Learned estimates of DFT results for possibly hypothetical materials (not first-principles results):

| crystal | symmetry | theory | Debye temperature from the mean lattice vibrational frequency [K] |
|---|---|---|---|
| trigonal Mn2Nb2O9Zn2 | P-3c1 | ML-r2SCAN+U | 635 |